Machine-learning estimates, not calculations

According to surrogate hybrid DFT (HSE06), the Al_Hf–Si_O center in monoclinic hafnium oxide in P2₁/c (remark: shallow levels aren't counted) has a (5+/3+) transition level above the valence band of 2.08 eV.

At the ML-predicted hybrid DFT (HSE06) level, Ca on Zr's site next to Mn on Zr's site in monoclinic ZrO2 in P21/c (remark: shallow levels aren't counted) shows a (-/2-) double acceptor level above the valence band of 1.52 eV.

According to ML-estimated hybrid DFT (HSE06), the Mn_Al–Alᵢ center in aluminum nitride (AlN) has a binding energy of the complex (> 0 is attractive) for (Mn_Al-Alᵢ) (q = 0) formed from Mn_Al (q = -1) + Alᵢ (q = +1) of 1.75 eV.

At the ML-estimated hybrid DFT (HSE06) level, the Oᵢ–Oᵢ center in zinc selenide (ZnSe) shows a binding energy of the complex (> 0 is attractive) for EF at midgap of 0.42 eV.

At the ML-predicted hybrid DFT (HSE06) level, Sn migration by the vacancy mechanism in Ge in Fd-3m (diamond-cubic, on Ge's site, paired with a vacancy of Ge, charge +1) shows a migration barrier of 1.26 eV.

At the ML-predicted hybrid DFT (HSE06) level, N on Si's site next to interstitial F in zinc-blende SiGe in F-43m (an ordered alloy) shows a binding energy of the complex (> 0 is attractive) for neutral defects of 1.41 eV.

At the ML-predicted hybrid DFT (HSE06) level, As on C's site next to interstitial Na in C in Fd-3m (remark: shallow levels aren't counted) shows a (+/0) donor level above the valence band of 4.05 eV.

According to ML-estimated hybrid DFT (HSE06), the K_Y–Coᵢ center in cubic yttrium oxide in Ia3̄ has a binding energy of the complex (> 0 is attractive) for (K_Y-Coᵢ) (q = -2) formed from K_Y (q = -2) + Coᵢ (q = 0) of 0.31 eV.

At the ML-predicted hybrid DFT (HSE06) level, the Ge_Al–Cuᵢ center in alpha-alumina shows a binding energy of the complex (> 0 is attractive) for (Ge_Al-Cuᵢ) (q = 0) formed from Ge_Al (q = -1) + Cuᵢ (q = +1) of 1.21 eV.

According to ML-estimated hybrid DFT (HSE06), the Be_Cd–O_Te center in cadmium telluride (CdTe) has a binding energy of the complex (> 0 is attractive) for neutral defects of -0.05 eV.

According to estimated hybrid DFT (HSE06), the In_Zr–Si_O center in HZO (HfZrO₄) in Pc (an ordered alloy) (remark: shallow levels aren't counted) has a (-/3-) transition level above the valence band of 3.6 eV.

At the ML-estimated hybrid DFT (HSE06) level, the N_O–Sn_Ce center in fluorite ceria (remark: shallow levels aren't counted) shows a (3+/2+) triple donor level above the valence band of 1.78 eV.

At the ML-predicted hybrid DFT (HSE06) level, the Al_Ga–Cl_As center in gallium arsenide (GaAs) shows a binding energy of the complex (> 0 is attractive) for (Al_Ga-Cl_As) (q = +2) formed from Al_Ga (q = 0) + Cl_As (q = +2) of 0.16 eV.

At the surrogate hybrid DFT (HSE06) level, Na on Ga's site next to interstitial N in InGaZnO4 in P2/m (an ordered alloy) shows a binding energy of the complex (> 0 is attractive) for EF at the CBM of -0.25 eV.

At the estimated hybrid DFT (HSE06) level, the Sr_Ga–V_Ga center in monoclinic gallium oxide shows a binding energy of the complex (> 0 is attractive) for (Sr_Ga-V_Ga) (q = -1) formed from Sr_Ga (q = -1) + V_Ga (q = 0) of 1.41 eV.

At the ML-estimated DFT (r2SCAN) level, vacancy-mediated Au diffusion on the Si sublattice in silicon carbide (SiC) in F4̄3m (3C, q=+1) shows a migration barrier of 4.65 eV.